These calculated values have been blurred a little, so none is exact.

When a pair made of silicon incorporated on the hafnium sublattice and zirconium incorporated on the hafnium sublattice (Si_{Hf}–Zr_{Hf}) in polar orthorhombic HfO2 (Pca21, orthorhombic) is treated with approximate HSE06, the binding energy of the complex (neutral defects, energy cost of separating the pair) is about -0.06 eV.
This section concerns a pair made of phosphorus incorporated on the germanium sublattice and a fluorine interstitial defect (P_{Ge}–F_{i}) in zinc-blende Si0.5Ge0.5 (modeled as an ordered alloy) (remark: F_i can rearrange into a lower defect), whose binding energy of the complex (neutral defects, energy cost of separating the pair) in approximate HSE06 is about 1.51 eV.
What does approximate HSE06 give for the binding energy of the complex (neutral defects, energy cost of separating the pair) of a pair made of zirconium incorporated on the indium sublattice and zirconium incorporated on the indium sublattice (Zr_{In}–Zr_{In}) in cubic In2O3? about 0.26 eV.
The approximate HSE06 result for the binding energy of the complex (neutral defects, energy cost of separating the pair) of a pair made of magnesium incorporated on the aluminum sublattice and sulfur incorporated on the nitrogen sublattice (Mg_{Al}–S_{N}) in wurtzite AlN (P63mc, hexagonal) is 5.30 eV.
Applied to a pair made of a hydrogen interstitial defect and a hydrogen interstitial defect (H_{i}–H_{i}) in cubic CdTe, approximate HSE06 gives the binding energy of the complex (neutral defects, energy cost of separating the pair) as about 3.6 eV.
System: Bi on Si's site next to S on Si's site in diamond cubic Si (Fd-3m); functional: approximate HSE06; binding energy of the complex (neutral defects, energy cost of separating the pair): 1.49 eV.
We report the approximate HSE06 binding energy of the complex (neutral defects, energy cost of separating the pair) for a pair made of titanium incorporated on the indium sublattice and an oxygen interstitial (Ti_{In}–O_{i}) in c-In2O3 as 0.70 eV.
Note on a pair made of carbon incorporated on the arsenic sublattice and tin incorporated on the indium sublattice (C_{As}–Sn_{In}) in CuAu-I ordered In0.5Ga0.5As (modeled as an ordered alloy): binding energy of the complex (neutral defects, energy cost of separating the pair) with approximate HSE06 is about 1.15 eV.
The approximate HSE06 number for the binding energy of the complex (neutral defects, energy cost of separating the pair) of Ca on Zr's site next to Hf on Zr's site in monoclinic ZrO2 (P21/c) (remark: the host may rearrange around Ca_Zr–Hf_Zr(0); the host may rearrange around Ca_Zr(0)) is about -0.13 eV.
Turning to a pair made of substitutional germanium and a sodium interstitial defect (Ge_{Si}–Na_{i}) in diamond cubic Si (Fd-3m, cubic), the approximate HSE06 binding energy of the complex (neutral defects, energy cost of separating the pair) amounts to about -0.19 eV.
Approximate HSE06 | Cu on Ga's site next to Mg on Ga's site in zinc-blende GaAs (F-43m) | binding energy of the complex (neutral defects, energy cost of separating the pair) | 0.17 eV
For a pair made of boron incorporated on the beryllium sublattice and lithium incorporated on the beryllium sublattice (B_{Be}–Li_{Be}) in wurtzite BeO, the binding energy of the complex (neutral defects, energy cost of separating the pair) expected from approximate HSE06 is 8.0 eV.
The binding energy of the complex (neutral defects, energy cost of separating the pair) that approximate HSE06 assigns to a pair made of chlorine incorporated on the sulfur sublattice and tantalum incorporated on the tungsten sublattice (Cl_{S}–Ta_{W}) in 2H-S2W (P63/mmc, hexagonal) is about 1.67 eV.
For reference, the approximate HSE06 binding energy of the complex (neutral defects, energy cost of separating the pair) for a pair made of sodium incorporated on the magnesium sublattice and an oxygen vacancy (Na_{Mg}–V_{O}) in rock-salt MgO is about 3.92 eV.
According to approximate HSE06, the binding energy of the complex (neutral defects, energy cost of separating the pair) for Mg on Ti's site next to a vacancy of O in rutile TiO2 (P42/mnm) (remark: sensitive to the host's soft mode) equals 6.08 eV.
